Machine-learning estimates, not calculations

compound & functional & remark & work of separation [J/m²] \\
\hline
YbIn(100) (Pm$\bar{3}$m)/CuCrO$_{2}$(1$\bar{1}$02) (R$\bar{3}$m) & ML-r2SCAN+rVV10 & this method failed a lab check: work of separation & 1.68 \\
Na$_{2}$S(111) (Fm$\bar{3}$m)/BaO$_{2}$H$_{2}$(001) (P2$_{1}$/c) & ML-r2SCAN+rVV10 & - & 0.56 \\
ScPt(111) (Pm$\bar{3}$m)/LaPd$_{3}$(100) (Pm$\bar{3}$m) & ML-r2SCAN+rVV10 & - & 3.37 \\
ZnSiO$_{3}$(100) (C2/c)/BeAl$_{2}$O$_{4}$(100) (Pnma) & ML-r2SCAN+rVV10 & - & 2.83 \\